Crystal & Space group & Theory & CIELAB lightness L* \\
\hline
Ga₄Pt₂MgY & Amm2 & ML-r2SCAN & 78.8 \\
Sr3In2Ge4 & C2/m & ML-r2SCAN & 75.9 \\
Tb2AlGe3 & Pnma & ML-r2SCAN & 76.7 \\
InPt₂Y & P6₃/mmc & ML-r2SCAN & 75.7 \\
Au₄Pd₃Rh₂ & Fmmm & ML-r2SCAN & 85.0 \\
GaNiLaGe & P4/nmm & ML-r2SCAN & 75.0 \\
Ca2Al3 & Fdd2 & ML-r2SCAN & 83.9 \\
IrAu2Sn & Cmcm & ML-r2SCAN & 78.4 \\
W₂₄Y₅ & I4̄3m & ML-r2SCAN & 79.6 \\
AuAgLa₂ & P4/mmm & ML-r2SCAN & 78.9 \\
Zn₂Pt₄Y₃ & C2/m & ML-r2SCAN & 75.4 \\
HfAgRb & Fddd & ML-r2SCAN & 73.5 \\
GaPtSrBa & R3m & ML-r2SCAN+rVV10 & 78.5 \\
ZnPtPdMg & F4̄3m & ML-r2SCAN & 80.7 \\
Ca₃Si & P6₃/m & ML-r2SCAN & 74.9 \\
La3Rh8Sn & R3m & ML-r2SCAN & 81.4 \\
Nb₂HfCaSr₂Si₉ & Cmmm & ML-r2SCAN & 74.8 \\
NdNi2Sb & R-3m & ML-r2SCAN & 73.2 \\
Ag₇Co₃Zn₁₀Pr₂₈Ge₂₁ & P4/mmm & ML-r2SCAN & 75.6 \\
CaRhSr₂ & Amm2 & ML-r2SCAN & 77.4 \\
WRu2Pt & P4/mmm & ML-r2SCAN & 85.8 \\
HfTi6InSi4Mo & I4/mmm & ML-r2SCAN & 77.2 \\
ZrInSi & Ima2 & ML-r2SCAN & 77.5 \\
Zn₂Pd₉Sr & I4₁/amd & ML-r2SCAN & 79.7 \\